1. interface between Au3Ti and zirconia: ML-DFT-r2SCAN (remark: a learned potential made the glass; this method failed a lab check) WF_eff 4.13 eV
2. La3MnSi5 [P-62c]: ML-DFT-r2SCAN incompressibility 81 GPa
3. Pd4CuGa [C2/m], Pd and Cu on each other's sites, charge: 0: ML-DFT-r2SCAN formation energy of a pair of neighbouring anti-site defects 0.40 eV
4. amorphous zirconium-molybdenum-tin (66 at.% Zr, 21 at.% Mo and 13 at.% Sn): ML-DFT-r2SCAN (remark: a learned potential made the glass) formation energy E_f -0.03 eV per atom